Estimated by a model fitted to DFT

Sb2Te(0001) on top of YB6(111); ML-r2SCAN+rVV10; interfacial work of separation 0.54 J/m^2
I4/mmm NbPd3(001) on I-42m Cu2ZnGeS4(001); ML-r2SCAN+rVV10 (remark: this method failed a lab check: work of separation); interfacial work of separation 2.25 J/m^2
CoPt(001) on top of SrNbO3(010); ML-r2SCAN+rVV10; interfacial work of separation 2.98 J/m^2
VTc(110) on top of PdAs2(110); ML-r2SCAN+rVV10; interfacial work of separation 3.46 J/m^2
LaMg(110) on top of Ba2NF(01-12); ML-r2SCAN+rVV10 (remark: this method failed a lab check: work of separation); interfacial work of separation 0.33 J/m^2
Pd2Ge(10-10) on top of AgI(110); ML-r2SCAN+rVV10 (remark: this method failed a lab check: work of separation); interfacial work of separation 1.1 J/m^2
RbF(100) on top of NaN3(01-12); ML-r2SCAN+rVV10; interfacial work of separation 0.26 J/m^2
orthorhombic CaSnO3(001) on top of NaCl(110); ML-r2SCAN+rVV10; interfacial work of separation 0.94 J/m^2
NiAl(111) on top of Cu2O(111); ML-r2SCAN+rVV10 (remark: this method failed a lab check: work of separation); interfacial work of separation 2.84 J/m^2
PrMg(110) on top of FePd(001); ML-r2SCAN+rVV10; interfacial work of separation 2.85 J/m^2
Fm-3m LaS(100) on P-62m SrAs(10-10); ML-r2SCAN+rVV10 (remark: this method failed a lab check: work of separation); interfacial work of separation 0.99 J/m^2
ErMg(100) on top of ScRh3(110); ML-r2SCAN+rVV10; interfacial work of separation 4.42 J/m^2
HoN(100) on top of Lu2Ti2O7(110); ML-r2SCAN+rVV10; interfacial work of separation 1.18 J/m^2
I4/mcm Mo5Si3(100) on Fm-3m CaTe(100); ML-r2SCAN+rVV10 (remark: this method failed a lab check: work of separation); interfacial work of separation 1.52 J/m^2
P63/mmc Hf3Al3C5(0001) on P63/mmc BN(0001); ML-r2SCAN+rVV10 (remark: this method failed a lab check: work of separation); interfacial work of separation 0.42 J/m^2
In(101) on top of PbI2(0001); ML-r2SCAN+rVV10 (remark: this method failed a lab check: work of separation); interfacial work of separation 0.25 J/m^2
HoRh(110) on top of As2S3(010); ML-r2SCAN+rVV10 (remark: this method failed a lab check: work of separation); interfacial work of separation 2.18 J/m^2
Pt(111)/W2C(111) (ζ-Fe2N structure); ML-r2SCAN+rVV10 (remark: this method has passed no lab check, and failed one on pairs that react); interfacial work of separation 4.32 J/m^2
Ni3Si(100) on top of Ti2O(0001); ML-r2SCAN+rVV10; interfacial work of separation 5.93 J/m^2
FePt(100) on top of LiCl(100); ML-r2SCAN+rVV10 (remark: this method failed a lab check: work of separation); interfacial work of separation 0.9 J/m^2
AcOCl(001) on top of ZnF2(100); ML-r2SCAN+rVV10; interfacial work of separation 0.91 J/m^2
Mg(0001) on SrO(110) (rock salt structure); ML-r2SCAN+rVV10 (remark: this method failed a lab check: a work of adhesion's change between two substrates); interfacial work of separation 1.34 J/m^2
R-3c InF3(10-14) on 4H SiC(11-20); ML-r2SCAN+rVV10; interfacial work of separation 3.08 J/m^2
NbRh3(111) on top of Pd3Sn(100); ML-r2SCAN+rVV10; interfacial work of separation 3.97 J/m^2